Estimates from a network trained on simulations for known or invented materials (not calculations).

We ran ML-r2SCAN on the UCu2Ba2S5 (100) surface (C2/m) and found that its γ_surf is 0.62 J m⁻².
We ran ML-r2SCAN on the W2Ti3GeC4 (0001) surface (P6_3/mmc) and found that its γ_surf is 1.94 J m⁻².
We ran ML-r2SCAN on the Mg5Al5Ta2 (0001) surface (P6_3/mmc) and found that its γ_surf is 1.04 J m⁻².
We ran ML-r2SCAN on the Pd6BaSi4 (21-30) surface (P-6m2) and found that its γ_surf is 1.06 J m⁻².